formula & space group & system & theory & work function [eV] \\
\hline
Y$_2$SnSe(100) surface & I4$_1$/amd, #141 & - & ML-r2SCAN+rVV10 & 3.80 \\
Ti$_2$CoAl(0001) surface & P6$_3$/mcm, #193 & - & ML-r²SCAN & 3.73 \\
Tb$_2$Ni$_2$Sn(100) surface & I-4, #82 & - & ML-r2SCAN+rVV10 & 3.30 \\
SrLaGa4 & P6/mmm & (10-12) surface & ML-r²SCAN & 3.49 \\